Values estimated by a neural network for possibly hypothetical materials (not calculations).

At the ML-r2SCAN+rVV10 level, Fm-3m YSb(100) on P42/nmc HfO2(001) (remark: this method failed a lab check) shows a work of separation of 0.9 J/m².